Compound & Method & Remark & Unrelaxed work of separation [J/m²] \\
\hline
amorphous HfO$_{2}$ covered by Bi$_{3}$Hf & ML-r²SCAN & a learned potential made the glass & 1.04 \\